Approximate values from a learned model for possibly hypothetical materials.

Pt9Nb2Sc [P4/mmm]; ML-r2SCAN meta-GGA; heat of formation with spin-orbit effects included: -0.77 eV atom⁻¹
La3TeO9B [P6_3], nitrogen atom occupying an oxygen lattice site (N(O)), in the growth that favours it most; ML-r²SCAN with HSE06 band edges (remark: further charges may be stable); formation energy in the +2 charge state with the Fermi level at the valence band maximum: 1.30 eV